Estimates, from a fitted model

For each compound: ML-estimated ΔH_f [eV per atom]; ML-estimated volume per atom [Å³]
RbH15BrN3O18 = -0.67 10.53
SrSc<sub>2</sub> = -0.02 33.1
HgCrS<sub>4</sub> = -0.44 21.5
GdCoO<sub>3</sub> = -2.6 10.54
Rb<sub>2</sub>La<sub>4</sub>NiSn<sub>4</sub>O<sub>16</sub> = -2.6 14.40
CdCl<sub>3</sub> = -1.1 25.6
Na<sub>3</sub>SbF<sub>8</sub> = -2.8 13.47
MoBr<sub>5</sub> = -0.57 30.3
LaGa = -0.66 27.9
TiTe0.92Ir0.08O5 = -2.0 11.90
Al<sub>0.91</sub>In<sub>0.09</sub>N = -1.5 10.86
Rb<sub>2</sub>Y<sub>2</sub>O<sub>4</sub> = -3.0 16.95
Zr<sub>2</sub>Mn = -0.13 19.34
NaO4F = -0.9 13.31
Si<sub>3</sub>H<sub>9</sub>P = -0.01 13.90
Fe<sub>2.6384</sub>Ni<sub>0.0816</sub>Al<sub>0.16</sub>O<sub>4</sub> = -1.8 10.23